Estimates, from a fitted model

For each compound: ML-estimated bandgap [electron-volts]; ML-estimated heat conductivity [W m⁻¹ K⁻¹]
Al2FeSe4 = 1.93 2.9
Li3.8Na0.2SnTe3 = 1.39 0.9
TlYTe2 = 1.03 1.0
Ca3Ga2P4 (C2/c) = 1.65 3.1
CsS2P = 2.93 1.1
Ca6Te0.2S5Se0.8 = 4.12 6.2
Zn0.85Cd0.15Al2Se4 = 3.29 2.7
hexagonal Sc0.2Ga0.8N (#186) = 3.57 16
Ba0.7Ca0.3O = 4.54 1.8
SrIn2(P2O7)2 (C2/c) = 4.35 2.9
Sn0.3Fe0.7Se = 0.59 1.6
AgSbZnSe3 = 1.34 0.46
CsMgN = 1.61 3.0
Hg0.06In2S4Zn0.94 = 2.64 2.9
Cu3B4Sr2O11 = 2.52 3.7
Ga5Te3Sb3 = 0.94 3.9
VCsS4 (P-6m2) = 1.55 1.1
RbV(AgS2)2 = 1.59 0.53
Mn0.9Zn0.1SiP2 = 1.53 8
cubic SrSb (#225) = 0.49 1.8
SrSeCoO = 1.49 2.5
tetragonal WCoPO6 (#136) = 2.47 4.0
Cu0.92Mn0.08O = 1.45 4.0
YAgS2 = 2.59 1.2
Cs3Hf2P5Se18 = 1.92 0.66
Ni1.01Cu0.99O = 1.38 17
Mg0.61Cd0.39S = 3.74 3.6
CsEuSi0.8Ge0.2S4 = 1.86 1.1
SnS0.22Te0.78 = 0.35 1.1
In2FeS3.56Se0.44 = 1.30 2.1
K0.97H0.03NbSe2O7 = 3.97 1.5
Gd2.8Pr0.2BrO4 = 5.23 2.3